ML estimates for known or invented materials (not simulated directly):

ML-DFT-r2SCAN run on TiInCuSeO2 in Cmcm finished: effective mass of a hole (m*h) = 0.48 m₀
ML-DFT-r2SCAN run on CrSn2V3P6O24 in P-1 finished: effective mass of a hole (m*h) = 20.7 m₀
ML-DFT-r2SCAN run on HfCa4GeO8 in P2_1/m finished: effective mass of a hole (m*h) = 2.97 m₀
ML-r2SCAN+U run on CaMgCO3F2 in P6_3/m finished: effective mass of a hole (m*h) = 12.1 m₀
ML-r2SCAN+U run on GaCaTeO4 in P4_122 finished: effective mass of a hole (m*h) = 5.1 m₀
ML-r2SCAN+rVV10 run on GaBiTe in Pnma finished: effective mass of a hole (m*h) = 0.46 m₀
ML-DFT-r2SCAN run on Fe2Ba3P4 in Pnna finished: effective mass of a hole (m*h) = 1.80 m₀
ML-r2SCAN+rVV10 run on SrPbCl4 in I41/amd finished: effective mass of a hole (m*h) = 1.74 m₀